Machine-learning estimates, not calculations

{"formula": "Y2C(0001) [R-3m] grown on ZrRu(110) [Pm-3m]", "xc": "ML-predicted r2SCAN+rVV10", "work of separation [J/m²]": 2.79}
{"formula": "LaZn(110) [Pm-3m] grown on BaTiO3(100) [Amm2]", "xc": "ML-predicted r2SCAN+rVV10", "remark": "this method failed a lab check: work of separation", "work of separation [J/m²]": 2.7}
{"formula": "Zr(10-11) [P63/mmc] grown on TiGe2(111) [Fddd]", "xc": "ML-predicted r2SCAN+rVV10", "work of separation [J/m²]": 3.47}
{"formula": "PrMg(110) [Pm-3m] grown on ScNi2(110) [Fd-3m]", "xc": "ML-predicted r2SCAN+rVV10", "work of separation [J/m²]": 2.99}
{"formula": "Pt3Ge(101) [I4/mcm] grown on WSe2(0001) [P63/mmc]", "xc": "ML-predicted r2SCAN+rVV10", "remark": "this method failed a lab check: work of separation", "work of separation [J/m²]": 0.99}
{"formula": "Immm CsS(010) on P-3m1 La2O3(0001)", "xc": "ML-predicted r2SCAN+rVV10", "work of separation [J/m²]": 0.45}
{"formula": "RuAl(110) deposited on Si-terminated Ti3SiC2(0001) (312 MAX type)", "xc": "ML-predicted r2SCAN+rVV10", "remark": "this method has passed no lab check, and failed one on pairs that react", "work of separation [J/m²]": 4.51}
{"formula": "WN(0001) [P-6m2] grown on Bi4Te3(10-14) [R-3m]", "xc": "ML-predicted r2SCAN+rVV10", "remark": "this method failed a lab check: work of separation", "work of separation [J/m²]": 2.54}
{"formula": "R-3m RbLuO2(10-14) on P63mc CuI(11-20)", "xc": "ML-predicted r2SCAN+rVV10", "work of separation [J/m²]": 0.57}
{"formula": "P213 CoSi(100) on Fm-3m LaBi(100)", "xc": "ML-predicted r2SCAN+rVV10", "work of separation [J/m²]": 1.69}
{"formula": "P-3m1 Sm2O2Se(01-11) on F-43m AlAs(110)", "xc": "ML-predicted r2SCAN+rVV10", "work of separation [J/m²]": 0.87}
{"formula": "Nb3Pt(110) [Pm-3n] grown on CuInTe2(110) [I-42d]", "xc": "ML-predicted r2SCAN+rVV10", "remark": "this method failed a lab check: work of separation", "work of separation [J/m²]": 2.62}
{"formula": "P63/mmc K3As(0001) on Pm-3m BaSnO3(100)", "xc": "ML-predicted r2SCAN+rVV10", "work of separation [J/m²]": 1.39}
{"formula": "FePt(101) [P4/mmm] grown on TiN(100) [Fm-3m]", "xc": "ML-predicted r2SCAN+rVV10", "work of separation [J/m²]": 2.01}
{"formula": "TaC(100) [Fm-3m] grown on NbTe2(10-1) [C2/m]", "xc": "ML-predicted r2SCAN+rVV10", "work of separation [J/m²]": 0.62}
{"formula": "Al(111) [Fm-3m] grown on CaAg(010) [Cmcm]", "xc": "ML-predicted r2SCAN+rVV10", "work of separation [J/m²]": 1.49}